Approximate values from a learned model for real and hypothetical materials (not calculations)

crystal & space group & case & theory & remark & result \\
\hline
AgAlGeS4 & I-4 & Sr on Ag's site & ML-HSE06 & further charges may be stable & (0/-) charge transition level above the VBM 2.7 eV \\
Sr2B2O5 & P21/c & - & ML-r2SCAN & without LO-TO splitting & top zone-centre optical mode 1445 1/cm \\
Al0.6875In0.3125P/MgSe0.1875S0.8125 heterojunction on a (001) GaAs substrate & - & - & ML-HSE06 + SOC & this method failed a lab check & valence band lineup (In0.3125Al0.6875P measured from MgS0.8125Se0.1875) 1.6 eV \\
hafnium carbide (001)/copper (001) interface & - & - & ML-r2SCAN+rVV10 & this method failed a lab check & ideal work of separation (W_sep) 2.5 J m⁻² \\
orthorhombic Ca10Ga3Lu4Nb3O28 & Pmma & - & ML-HSE06 & - & estimated band gap 4.1 eV \\
V2Pd8Au & C2/m & (131) surface & ML-r2SCAN & - & surface energy per unit area 1.6 J m⁻² \\
monoclinic Cl3Te & C2/m & - & ML-r2SCAN+rVV10 & - & valence-band hole effective mass 1.7 m0 \\
triclinic O40PdTi16V7 & P-1 & absolute temperature 300 K & ML-r2SCAN+U & - & isotopically pure lattice thermal conductivity 7 W m⁻¹ K⁻¹ \\
Ni3Hf on amorphous ZrO2 with 2 O/nm² between them & - & - & ML-r2SCAN & a learned potential made the glass & work of separation with slabs frozen at the interface geometry 3.6 J m⁻² \\
TaRh3/gallium nitride (10-10) & - & - & ML-r2SCAN with HSE06 band edges & this method failed a lab check & E_c − E_F at the interface 1.1 eV \\
orthorhombic Ge6Hf2N4Nb9Si3 & Pmm2 & - & ML-r2SCAN & - & estimated band gap 0.0 eV \\
tetragonal Hg2S4Si & I-4 & temperature: 300 & ML-r2SCAN & - & isotopically pure average lattice thermal conductivity at room temperature (r2SCAN, BTE) 1.0 W m⁻¹ K⁻¹ \\
tetragonal AcCoCrMo2O7 & P4/mmm & - & ML-r2SCAN & - & total (electronic + ionic) dielectric constant 25 \\
In0.75Ga0.25As0.8125Sb0.1875/AlSb0.625As0.375 heterojunction on a (001) Sn substrate & - & - & ML-HSE06 + SOC & this method failed a lab check & valence band lineup (In0.75Ga0.25As0.8125Sb0.1875 measured from AlAs0.375Sb0.625) 0.2 eV \\
crystalline NiRu gate electrode on a-SiO2 & - & - & ML-r2SCAN & a learned potential made the glass; this method failed a lab check & gate electrode EWF 4.6 eV \\
ruthenium (0001)/titanium trialuminide (101) & - & - & ML-r2SCAN+rVV10 & this method failed a lab check & separation work 4.9 J m⁻² \\
monoclinic Bi2Pd3Sm (20-1) surface & C2/m & - & ML-RPBE & - & RPBE-calculated nitrogen adsorption energy ΔE_N* 0.8 eV \\
Ti3CuCa2 & P4/mmm & - & ML-r2SCAN & - & estimated band gap 0.0 eV \\
GaAs0.9375P0.0625/In0.5Ga0.5As on InP(110) & - & - & ML-HSE06 + SOC & this method failed a lab check & valence band lineup (GaAs0.9375P0.0625 measured from In0.5Ga0.5As) 0.1 eV \\
CsCu2VS4 & Ama2 & - & ML-r2SCAN & - & isotopically pure average lattice thermal conductivity at room temperature (r2SCAN, BTE) 1.1 W m⁻¹ K⁻¹ \\
monoclinic S4SeSi (001) surface & P2_1/c & - & ML-r2SCAN+rVV10 & - & VBM depth below vacuum 6.2 eV \\
orthorhombic Br2Ca7F15Rb3 & Cmmm & - & ML-r2SCAN & - & bulk modulus B_0 50 GPa \\
P6/mmm ThNi2(10-11) on Pm-3m PbTiO3(100) & - & - & ML-r2SCAN+rVV10 & this method failed a lab check & separation work 2.7 J m⁻² \\
hexagonal CaMn6P4 & P-6m2 & - & ML-r2SCAN & - & electron-phonon resistivity at 300 K 103 μΩ-cm \\